Estimates from a network trained on simulations for materials that may not exist.

With ML-DFT-HSE06, we obtain for HfVO3 in R3c, rhombohedral a maximum magnetic moment on an individual atom of 2.2 Bohr magnetons. With ML-DFT-r2SCAN, we obtain for Mg3NiTh4S12 in R-3, rhombohedral a maximum magnetic moment on an individual atom of 1.5 Bohr magnetons.